OAuBi2 [P-3m1] / ML-r2SCAN meta-GGA / interband imaginary permittivity ε″ at 0.75 eV: 31.3
MnY3Al4 [P4/mmm] / ML-r2SCAN meta-GGA / interband imaginary permittivity ε″ at 0.75 eV: 26.1
Ru2PtCu3Sn4 [P-4m2] / ML-r2SCAN meta-GGA / interband imaginary permittivity ε″ at 0.75 eV: 35.6
HfRe2 [P63/mmc] / ML-r2SCAN meta-GGA / interband imaginary permittivity ε″ at 0.75 eV: 56